Within ML-r2SCAN+U, NaCrSbO6 (No. 102) (300 K) is found to have a κ-weighted median phonon speed of 3.35 km s⁻¹.
YBO3 (Cccm) (at 300 K) was studied in ML-r²SCAN, where its κ-weighted median phonon speed equals 4.05 km s⁻¹.
Within ML-r2SCAN+rVV10, K2ZnBiSb (No. 36) (300 K) is found to have a κ-weighted median phonon speed of 1.42 km s⁻¹.
ordered In0.875Al0.125P (No. 216) (300 K) was studied in ML-r²SCAN, where its κ-weighted median phonon speed equals 2.48 km s⁻¹.
PbSe2O5 (C2/c) (at 300 K) was studied in ML-r²SCAN, where its κ-weighted median phonon speed equals 1.51 km s⁻¹.
Within ML-r2SCAN+rVV10, CuCrAs2S6 (P21/c) (at 300 K) is found to have a κ-weighted median phonon speed of 2.28 km s⁻¹.
Ba3ZnF8 (No. 1) (300 K) was studied in ML-r²SCAN, where its κ-weighted median phonon speed equals 2.02 km s⁻¹.
Within ML-r2SCAN+U, Sr2V3FeCoO13 (P-1) (at 300 K) is found to have a κ-weighted median phonon speed of 2.62 km s⁻¹.
Within ML-r²SCAN, Rb2Mn2InF15 (No. 2) (300 K) is found to have a κ-weighted median phonon speed of 1.61 km s⁻¹.
ScBi3Te6 (No. 166) (300 K) was studied in ML-r2SCAN+rVV10, where its κ-weighted median phonon speed equals 1.27 km s⁻¹.
Y(VO)2(PO4)2 (No. 12) (300 K) was studied in ML-r2SCAN+U, where its κ-weighted median phonon speed equals 3.38 km s⁻¹.
BaMgS2 (P4/nmm) (at 300 K) was studied in ML-r2SCAN+rVV10, where its κ-weighted median phonon speed equals 2.45 km s⁻¹.